amorphous Ta10Sn9Te44Se37 by ML-r2SCAN+rVV10 (remark: a learned potential made the glass) -> Young's modulus E 21.4 GPa
AgMg(110)/calcium oxide (001) by ML-r2SCAN+rVV10 (remark: this method failed a lab check) -> W_sep 0.71 J/m2
orthorhombic Hf2ZrMoN(150) (#63) by ML-DFT-r2SCAN -> WF 3.73 eV
non-crystalline niobium-germanium-antimony (47 at.% Nb, 48 at.% Ge and 5 at.% Sb) by ML-DFT-r2SCAN (remark: a learned potential made the glass) -> ε(0) 18.9
monoclinic CuC3N3H4Br (#4) by ML-r2SCAN and r2SCAN+rVV10 -> static dielectric constant 4.56
Ga0.625In0.375P/GaP0.25As0.75 heterojunction, strained to In0.25Al0.75As (001) by ML-HSE06 + SOC (remark: this method failed a lab check) -> valence band offset of In0.375Ga0.625P with respect to GaAs0.75P0.25 -0.35 eV
orthorhombic Rb2Mg2FeH8(010) (#55), from the bulk band edges by ML-DFT-HSE06 -> E_vac − E_VBM 4.25 eV
non-crystalline Si29.7Ba6.5Pb4.5O37.4N22 by ML-r2SCAN+rVV10 (remark: a learned potential made the glass) -> density 3.91 g/cm³
monoclinic ZrSi2O6 (#15), neutral oxygen vacancy (V_O), O-rich by ML-DFT-r2SCAN -> defect formation enthalpy ΔHf 5.83 eV
cubic CaHg (#221) by ML-revTPSS -> predicted band gap 0.00 eV
orthorhombic Sr(VO)2(PO4)2 (#66) by ML-r2SCAN+U -> E_f -2.75 eV atom⁻¹
tetragonal CaRuO4 (#141) by ML-DFT-r2SCAN -> electron effective mass 5.7 m_e
silver(001)/corundum-type gallium oxide (11−20) by ML-r2SCAN+rVV10 with HSE06 band edges -> ΦBn 0.55 eV
orthorhombic Zn7SiN6 (#60) by ML-DFT-HSE06 -> electronic dielectric constant 6.27
monoclinic K3TcGeBiO5 (#14) by ML-GW (G0W0@r2SCAN) -> predicted band gap 2.40 eV
monoclinic Ba2PdGa2Si3Se12 (#4), phosphorus substituting for selenium (P_Se) by an ML model of the study of a defect (r2SCAN, against HSE06's band edges) (remark: further charges may be stable) -> defect formation energy E_f (EF at midgap, most favorable chemical potentials) 1.46 eV
Cd2SeTe(110) covered by Hf2Ni by ML-DFT-r2SCAN -> interfacial energy σ 0.10 J/m2
cubic Zn2Cd3Sn3Te4S4 (#215) by ML-r2SCAN+rVV10 -> elastic shear modulus 14.5 GPa
Li2AlGaO4 (C2/m), (111) surface by ML-DFT-r2SCAN -> E_vac − E_VBM 5.72 eV
Nb2Se(001) [C2/m] on zinc aluminum telluride (100) [I-4] by ML-r2SCAN+rVV10 (remark: this method failed a lab check) -> W_sep 0.46 J/m2
amorphous SiO2/HfO2 with a mixed-oxide dipole layer (75% Po, 25% In) by ML-DFT-r2SCAN (remark: a learned potential made the glass; this method failed a lab check; the HfO2 is largely crystalline) -> shift in threshold voltage -0.718 V
cubic MgMn3S4 (#215), hydrogen interstitial defect (H_i), in the growth that favours it most by ML-r2SCAN+rVV10 with HSE06 band edges (remark: further charges may be stable) -> formation energy with the Fermi level at midgap 1.93 eV
triclinic Ti3SiO6 (#1), V_Si migration, ion charge: 3, path: the easiest by ML-r2SCAN+U on a learned potential's paths -> migration barrier Em 1.97 eV
gallium arsenide/Al0.75Ga0.25As0.875P0.125 heterojunction, strained to In0.41Al0.59As (001) by ML-HSE06 + SOC (remark: this method failed a lab check) -> valence band offset of GaAs with respect to Al0.75Ga0.25As0.875P0.125 0.45 eV
cubic Pd2SiSe4 (#227), Pd–Si antisite pair, charge: 0 by ML-r2SCAN+U -> energy cost of swapping two nearby atoms 2.00 eV
Cs5ThF9 (Cmc21), (010) surface by ML-r2SCAN+rVV10 -> γ_surf 0.27 J/m2
InGaP2(001) covered by WNi4 by ML-DFT-r2SCAN -> interfacial energy σ 0.07 J/m2
trigonal K2B3C3 (#150) by ML-r2SCAN+rVV10 -> elastic shear modulus 62 GPa
neodymium disulfide (100) [P21/c] with a CuAu(101) [P4/mmm] overlayer by ML-r2SCAN+rVV10 with HSE06 band edges (remark: this method failed a lab check; 4f levels left out) -> ΦBn -0.30 eV
ScB12 on Si(001), with segregated Mg by ML-r2SCAN with HSE06 band edges (remark: this method failed a lab check) -> ΦBn 0.30 eV
In0.625Al0.0625Ga0.3125Sb/Ga0.3125In0.6875P heterojunction, strained to InP (001) by ML-HSE06 + SOC (remark: this method failed a lab check) -> valence band offset of In0.625Al0.0625Ga0.3125Sb with respect to In0.6875Ga0.3125P 1.33 eV
MgZn2Se3 (Pmm2), temperature: 300 by ML-DFT-r2SCAN -> isotropic average of the lattice thermal conductivity tensor at room temperature without isotopic disorder (phonon Boltzmann equation, r2SCAN meta-GGA) 13.2 W m⁻¹ K⁻¹